# Properties predicted by machine learning (not first-principles results)

At the ML model of a dielectric-dependent hybrid+SOC level, a NaTa₀.₂₅Sb₀.₇₅O₃/Ca₀.₅Pb₀.₅ZrO₃ heterostructure (substrate: PbHfO₃(001)) (remark: this method failed a lab check) shows a valence band offset of NaTa₀.₂₅Sb₀.₇₅O₃ with respect to Ca₀.₅Pb₀.₅ZrO₃ of -1.27 eV.
At the ML model of a learned potential level, amorphous SiTiYScOx (Si:Ti:Y:Sc = 64:19:9:8) shows a ρ of 2.77 g/cc.
According to ML-r2SCAN+U and HSE06, FeAsO₃ (R3̄) has an εs of 9.6.
At the ML-r2SCAN meta-GGA level, NaNLi2 (Fddd) shows an εs of 9.7.
According to ML-r2SCAN+U, ordered Al₁₁.₅In₀.₅VSO₂₁ (P1̄) has a CBM effective mass of 20.4 m0.
At the ML-r2SCAN meta-GGA level, Mn₂V₁₀Ga₂Si₅ (101̄1) (R3̄m) shows a surface energy γ of 2.23 J m-2.
According to ML-r2SCAN with HSE06 band edges, Cu vacancy in LaCuSe2 (C2/m) (remark: further charges may be stable) has a (-/0) thermodynamic transition level above the valence band edge of 0.02 eV.
According to ML-r2SCAN+rVV10 with HSE06 band edges, ML SnSe/Pd (111) (remark: this method failed a lab check) has an Ec − EF at the interface of 0.71 eV.